Estimated by a model fitted to DFT

* 2H-AlN, Ge on Al's site next to Re on Al's site: ML-predicted HSE06 binding energy (positive if they attract) (between neutral defects) 1.33 eV
* wurtzite GaN (P63mc), one C atom in place of a host Ga atom and one K atom in place of a host Ga atom on neighbouring sites: surrogate HSE06 (remark: shallow levels aren't counted) thermodynamic 0/-1 level above the valence band 1.37 eV
* HfZrO4 (Pc), Li_Hf-Cr_i pair, an ordered alloy: ML-HSE06 association energy for Li_Hf(-3) + Cr_i(+2) → Li_Hf–Cr_i(-1) 2.39 eV
* zinc-blende InP, nearest-neighbor pair of Zn at an In site and As in place of one P atom: surrogate HSE06 pair binding energy (As_P(0) + Zn_In(-1) + h⁺ → As_P–Zn_In(0)) 0.22 eV
* diamond cubic Si (Fd-3m), nearest-neighbour configuration of the Sn-on-Si substitution and the Au-on-Si substitution: ML-estimated HSE06 (remark: shallow levels aren't counted) thermodynamic charge transition level (0/-1) from the valence band 0.67 eV
* monoclinic HfO2, one N atom in an interstitial position and an extra Li atom between lattice sites on neighbouring sites: estimated HSE06 binding energy (positive if they attract) (Li_i(+1) + N_i(+1) → Li_i–N_i(+2)) 0.04 eV
* zinc-blende GaP, vacancy on the P sublattice with one F atom in place of a host P atom as its nearest neighbour: ML-estimated HSE06 fixed-charge binding energy (q = +3) -0.06 eV
* 4H-SiC, Zr on C moving with a neighbouring V_C in charge state 0: ML-r2SCAN migration barrier 5.8 eV